According to ML-r²SCAN+U and HSE06, Sr2MnTaO6 in I4/mmm has a static permittivity of 29.2. At the ML-r²SCAN level, Ca3La3Cu10Ag2Sb3 in R3m shows an estimated band gap of 0.00 eV. At the ML-r²SCAN level, the (131) facet of Al5B6 in Cmmm shows a surface energy of 1.41 J/m2. According to ML-r²SCAN with HSE06's shift, amorphous Sn43Ga41W16 oxide (remark: a learned potential made the glass; this method failed a lab check) has an estimated Tauc gap of 3.48 eV. According to ML-r²SCAN, ScCo2Pt in Fmmm has a plasma frequency of 3.64 eV. At the ML-r²SCAN+rVV10 level, the Ti (10-10)/ML BiOBr junction shows a unrelaxed work of separation of 1.81 J/m². According to ML-r²SCAN, Ti2SiGe3 in R3m has a bulk modulus of 119 GPa. At the ML-r²SCAN with HSE06's shift level, a-Se-Sn-Ga (31 at.% Sn and 21 at.% Ga, balance Se) (remark: a learned potential made the glass; this method failed a lab check) shows an estimated Tauc gap of 0.96 eV. At the ML-HSE06 with spin-orbit coupling where it matters, over all directions level, ZrOS in P4/nmm shows a mean electron mass of 0.40 m_e. At the ML-r²SCAN+rVV10 level, Ta7Te14RhS2 in P-6 shows a bulk modulus of 38.7 GPa. At the ML model of a dielectric-dependent hybrid with spin–orbit coupling level, β-Al1.5Ga0.5O3/β-Ga2O3 on β-Al0.75In0.25GaO3(010) (remark: this method failed a lab check) shows an electron barrier from the first layer into the second of -1.47 eV. According to ML-r²SCAN+rVV10, tetragonal RuIn3 (001) covered by half-Heusler LiAlSi (110) (remark: this method failed a lab check) has a work of separation of 1.64 J/m². According to ML-r²SCAN, the (01-12) facet of Mg10Ti3NbC8N6 in R-3m has a work function of 3.20 eV. At the ML-r²SCAN level, SiInS in P-62m shows an energy of formation of -0.38 eV/atom. At the ML-r²SCAN level, CsCeAgS3 in Cmcm (at 300 K) shows an isotopically pure lattice thermal conductivity of 1.76 W/(m K). At the ML-r²SCAN level, Re2P on AlGaN2(0001) shows an interface energy of 2.07 J/m². According to ML-r²SCAN+rVV10, Ti2Ni4P3 in Amm2 has a bulk modulus of 207 GPa. According to ML-r²SCAN+U, TaNbSi2O8 in P-1 has a hole mass of 7.1 m_e. According to ML-r²SCAN, the (010) surface of MgCoW in Imma has an adsorption energy of F by r2SCAN of -2.22 eV. According to ML-r²SCAN+rVV10, amorphous tantalum zinc niobium oxide (Zn/(Ta+Zn+Nb) = 0.4, Nb/(Ta+Zn+Nb) = 0.13) (remark: a learned potential made the glass) has a density of 6.74 g/cm³. At the ML-revTPSS level, V4Ir7Si6 in R-3 shows an estimated band gap of 0.00 eV. According to ML-r²SCAN with HSE06 band edges, N replacing O (N_O) in C5A3 (Ca5Al6O14) (growth conditions giving the lowest defect formation energy) (remark: further charges may be stable) has a formation energy with Fermi level in mid gap of 1.96 eV. According to ML-r²SCAN+rVV10 with HSE06 band edges, a cubic ZnTe (110)/rhombohedral NaLuS2 (0001) heterostructure has a valence offset (film less substrate) of -1.31 eV. According to ML-r²SCAN+rVV10 with HSE06 band edges, Pca21 HfO2(100) on P63/mmc WSe2(0001), fit 2 has a valence offset (film less substrate) of -3.26 eV.